Estimates for ideal, clean interfaces

Task: estimate the surrogate r²SCAN+rVV10 result for GaP(110) (F-43m) grown on NdOCl(001) (P4/nmm).
Answer: work of separation (WoS) 0.27 J m-2

Task: estimate the surrogate r²SCAN+rVV10 result for MgS(100) (Fm-3m) grown on CaO2H2(0001) (P-3m1).
Answer: work of separation (WoS) 0.34 J m-2

Task: estimate the surrogate r²SCAN+rVV10 result for TmIn3(110) (Pm-3m) grown on BeF2(10-11) (P3121) (remark: this method failed a lab check: work of separation).
Answer: work of separation (WoS) 0.99 J m-2

Q: What does surrogate r²SCAN+rVV10 give for Immm V3B4(001) on P21/m HfTe3(001)?
A: The work of separation (WoS) is 2.23 J m-2.